Approximate values from a learned model

We ran ML-r²SCAN+rVV10 on Mg6As3P [No. 206] and found that its B_0 is 56 GPa.

We ran ML-r²SCAN+rVV10 on TiPbWO7 [No. 14] and found that its B_0 is 104 GPa.

When Ca7Ge3As3Se11 [No. 65] is calculated with ML-r2SCAN, the B_0 is 49.4 GPa.

When Cu3AgPd4 [No. 16] is calculated with ML-r2SCAN, the B_0 is 161 GPa.

When cesium chlorate [No. 160] is calculated with ML-r²SCAN+rVV10, the B_0 is 21.7 GPa.

When La2ZrAg2SnRh [No. 225] is calculated with ML-r2SCAN, the B_0 is 84 GPa.

We ran ML-r2SCAN on Sc2SiN2 [No. 71] and found that its B_0 is 167 GPa.

When MgMoC2 [No. 141] is calculated with ML-r2SCAN, the B_0 is 208 GPa.

When Sc6Ta2Ge4C [No. 63] is calculated with ML-r2SCAN, the B_0 is 113 GPa.

We ran ML-r2SCAN on LaIrAl4 [No. 63] and found that its B_0 is 96 GPa.

We ran ML-r²SCAN+rVV10 on Si5Se8 [No. 12] and found that its B_0 is 20.2 GPa.

We ran ML-r2SCAN on SrCaGa12Ge2 [P63/mcm] and found that its B_0 is 54 GPa.

When Tb3AlS6 [No. 58] is calculated with ML-r2SCAN, the B_0 is 89 GPa.

We ran ML-r2SCAN on K3La3B2W2O10 [No. 2] and found that its B_0 is 89 GPa.

We ran ML-r2SCAN on Na2PrIO6 [No. 204] and found that its B_0 is 89 GPa.

When Sc2Ge5 [Cmmm] is calculated with ML-r2SCAN, the B_0 is 86 GPa.

We ran ML-r2SCAN on Te2O3(AsO4)2 [No. 62] and found that its B_0 is 71 GPa.

When Pd3Bi2S2 [I213] is calculated with ML-r²SCAN+rVV10, the B_0 is 76 GPa.

When ZnAlNTe [No. 29] is calculated with ML-r²SCAN+rVV10, the B_0 is 96 GPa.

We ran ML-r²SCAN+rVV10 on Li5MgSbSe2 [No. 164] and found that its B_0 is 37.0 GPa.

When Ta2Ti3Ga4Ir3Ru2 [No. 59] is calculated with ML-r2SCAN, the B_0 is 217 GPa.

When SrCa2SnN [No. 123] is calculated with ML-r²SCAN+rVV10, the B_0 is 54 GPa.

We ran ML-r2SCAN on FeCo3O6 [No. 63] and found that its B_0 is 200 GPa.

We ran ML-PBEsol on VGd2Be [Fm-3m] and found that its B_0 is 60 GPa.